Rough figures, taken from calculations and perturbed at random.

Our approximate r2SCAN+rVV10 estimate of the work per unit area to rigidly separate the interface for monolayer ZrS2 contacted by graphite is 0.01 J m⁻².
For the conduction band discontinuity ΔE_c (positive if higher in Sr2Ge) for Sr2Ge(001)/SnWO4(010), the approximate r2SCAN+rVV10 with HSE06 band edges value is about 0.60 eV.
Here the migration energy along [0 0 1] for Zr migration by the interstitial mechanism in Si2N2O (Cmc21, orthorhombic, charge +2, unpaired electrons: 2) is given by approximate HSE as 1.17 eV.
For N migration by the vacancy mechanism in Ge (Fd-3m, diamond-cubic, on Ge's site, paired with a vacancy of Ge, charge -2, unpaired electrons: 1) (remark: The search reached its limit of time before it had tried every likely hop, so a lower path is likelier than usual; r2SCAN's barrier changed by +0.30 eV from the smaller supercell to the larger, so it may not be converged in the cell's size; At the lowest form or the saddle a carrier is only weakly bound, and spreads over much of the supercell), the highest saddle-point energy for solute jumps expected from approximate r²SCAN is about 1.98 eV.
Using approximate HSE, we find that the (1-/0) CTL below the CBM for Sn-site Ca in rutile SnO2 is about 1.67 eV.
As for VH2 on InAlAs2(110) (remark: this method failed its lab check), the Φ_Bn with approximate r2SCAN with HSE06 band edges comes out at about 0.49 eV.
If you need the conduction band discontinuity ΔE_c (positive if higher in Al0.5Ga0.5P0.625Sb0.375) for the junction between GaAsP (P fraction 0.125) and Al0.5Ga0.5P0.625Sb0.375, strained to AlAs0.6875P0.3125 (110), approximate HSE06 + SOC gives about -0.31 eV.
We report the approximate r²SCAN migration barrier ΔE_m in all three dimensions (upper limit) for interstitial Ge (Ge_i) diffusion in hexagonal La2O3 (P-3m1, trigonal, charge state 0) (remark: The lowest form's or the saddle's largest moves, in the smaller cell and then in HSE06, add up to over 0.8 Å, so HSE06's value is less sure) as about 2.1 eV.
For the interfacial segregation energy (Si bulk reference) for a substitutional S impurity (Ge or Si site) at the Ge-on-Si(110) interface (0.8×10¹⁴ cm⁻²), the approximate r²SCAN value is -0.16 eV.
When a Ti3AlC(111)/InGa3N4(010) [wurtzite (11-20)] Schottky contact (remark: this method failed a lab check: a barrier's change between two metals on one substrate) is treated with approximate r2SCAN+rVV10 with HSE06 band edges, the Φ_Bn is about -0.30 eV.
If you need the valence band discontinuity ΔE_v (positive if higher in In0.0625Al0.9375N) for the junction between InAlN (In fraction 0.0625) and AlGaN (Al fraction 0.875), strained to AlN (0001) (remark: this method failed a lab check: barrier for holes), approximate HSE06 + SOC gives about 0.15 eV.
